Estimates, from a fitted model

ML-estimated band gap energy [eV]
H2IrWO6, 2.00
La2O2CN2 [P-3m1], 4.36
Na2.5K0.5P, 1.30
In4Ag2PdS6Br4, 1.89
RuVSr2O6, 0.50
EuCd2As1.96P0.04, 0.76
Mg3Sb1.61Bi0.39, 0.42
BaSb, 0.49
WTbN3, 1.65
NiGaDy3Se7 [P6_3], 1.30
PtTi3Rb2Br16, 1.54
ScAsO4 [I41/amd], 5.63
SnAgInS4, 1.57
Ba3ScSe4Cl, 2.67
Eu6Nd2BaSe13, 1.09
FeNdZr3O9, 2.43
La5AsO10, 4.33
Na4MgSi2Te6, 2.11
CdYNaSe3, 2.48
TaK3P4, 1.55
Al0.2Ga0.8Se [P63/mmc], 2.20
Ga3MnH4SClO3, 3.49
Li0.85Zn0.072Cu0.003NbO3, 3.58
K2Cu3Si4.5Ge0.5O14, 3.09
SnZr0.23Ti0.77S3, 0.96
NdMgSbSe, 1.39
Sc0.7Y0.3S0.7H1.6 [Fm-3m], 1.88
NaIn0.92Rh0.08Cl4O12, 4.81
MgS9Sb12Se9Te, 1.18
AlGaAg2Se4, 2.20
Nd2Mo0.5Si1.5O7, 3.07
KCl0.82Br0.18, 7.82